Machine-learning estimates, not calculations

According to ML-predicted r2SCAN+rVV10, orthorhombic AgCuS(110) on a cubic Ge(110) substrate has a work of interfacial separation of 1.13 J m-2.

According to ML-predicted r2SCAN+rVV10, Fm-3m PrH2(111) on Pmmn TaNi3(100) has a work of interfacial separation of 2.65 J m-2.

At the ML-predicted r2SCAN+rVV10 level, cubic CdTe(110) on a tetragonal SmSF(001) substrate shows a work of interfacial separation of 0.24 J m-2.

According to ML-predicted r2SCAN+rVV10, hexagonal NbN(10-12) on a cubic Laves phase PrMg2(110) substrate has a work of interfacial separation of 3.42 J m-2.

According to ML-predicted r2SCAN+rVV10, P63/mmc Re(0001) on Pnma Ni3B(010) has a work of interfacial separation of 5.19 J m-2.

According to ML-predicted r2SCAN+rVV10, Ag(111) on Nb2O5(100) (B-type pentoxide structure) (remark: this method failed a lab check: a work of adhesion's change between two substrates) has a work of separation (WoS) of 0.75 J m-2.

At the ML-predicted r2SCAN+rVV10 level, Pm-3m NiAl(111) on Fddd RuAl2(001) (remark: this method failed a lab check: work of separation) shows a work of interfacial separation of 3.4 J m-2.

At the ML-predicted r2SCAN+rVV10 level, Pm-3m TbZn(110) on C2/m AlNbO4(001) (remark: this method failed a lab check: work of separation) shows a work of interfacial separation of 1.34 J m-2.

At the ML-predicted r2SCAN+rVV10 level, rhombohedral Ti8C5(0001) on a rhombohedral B6P(0001) substrate (remark: this method failed a lab check: work of separation) shows a work of interfacial separation of 5.88 J m-2.

According to ML-predicted r2SCAN+rVV10, a Na(110)/ζ-Fe2N-structured V2C(110) stack (remark: this method has passed no lab check, and failed one on pairs that react) has a work of separation (WoS) of 1.26 J m-2.

According to ML-predicted r2SCAN+rVV10, orthorhombic PdGe(101) on a tetragonal Ta3B2(111) substrate has a work of interfacial separation of 3.52 J m-2.

According to ML-predicted r2SCAN+rVV10, ilmenite-type CaSnO3(01-12) on an orthorhombic BaMgF4(010) substrate has a work of interfacial separation of 0.85 J m-2.

According to ML-predicted r2SCAN+rVV10, tetragonal Zr3Te(101) on a monoclinic Co2Al9(101) substrate has a work of interfacial separation of 2.79 J m-2.

According to ML-predicted r2SCAN+rVV10, tetragonal NbRu(101) on a tetragonal NbPd3(101) substrate has a work of interfacial separation of 4.99 J m-2.

At the ML-predicted r2SCAN+rVV10 level, Ag(111) on TaB(111) (CrB structure) (remark: this method has passed no lab check, and failed one on pairs that react) shows a work of separation (WoS) of 2.52 J m-2.

According to ML-predicted r2SCAN+rVV10, tetragonal Ti2N(210) on a monoclinic ZrS3(001) substrate (remark: this method failed a lab check: work of separation) has a work of interfacial separation of 3.14 J m-2.